Values estimated by a neural network for possibly hypothetical materials (not calculations):

With ML-r²SCAN, we obtain for NiTa₉Tc₄V₃W [R3] a formation energy of -0.3 eV/atom.

With ML-r²SCAN, we obtain for Dy2CuS [P63mc] a formation energy of -1.2 eV/atom.

Calculations on Hg₃Mg₈PbSe₁₂ [P1] with ML-HSEsol yield a formation energy of -1.0 eV/atom.

With ML-r²SCAN, we obtain for Ca₂Pt₇Sn₁₆ [Cmmm] a formation energy of -0.5 eV/atom.

With ML-r2SCAN+U+rVV10, we obtain for F₈Li₂NpPu [P1̄] a formation energy of -3.8 eV/atom.

With ML-HSE06, we obtain for C₂PaPr [R3̄m] a formation energy of -0.3 eV/atom.

With ML-r²SCAN, we obtain for LaNiPd [Imma] a formation energy of -0.5 eV/atom.

Calculations on MgCu8In3 [P-4] with ML-r²SCAN yield a formation energy of 0.0 eV/atom.

With ML-r²SCAN, we obtain for Ga₈IrZr₂ [P4/mmm] a formation energy of -0.5 eV/atom.

Calculations on Pb3AsTe4 [Pmm2] with ML-r2SCAN+rVV10 yield a formation energy of -0.2 eV/atom.

Calculations on O₈Pb₆Th [Fm3̄m] with ML-HSE06 yield a formation energy of -1.5 eV/atom.

With ML-r²SCAN, we obtain for Ga₆SbSn₂ [C2/m] a formation energy of 0.1 eV/atom.

Calculations on CsI₃Li₂ [C2/m] with ML-r2SCAN+rVV10 yield a formation energy of -1.5 eV/atom.

With ML-r²SCAN, we obtain for AgAlO₆Si₂ [C2/c] a formation energy of -2.6 eV/atom.

Calculations on TaNb7Co4B24 [Fdd2] with ML-r²SCAN yield a formation energy of -0.5 eV/atom.

With ML-r2SCAN+rVV10, we obtain for LiY2Hf3N6 [P-3m1] a formation energy of -1.9 eV/atom.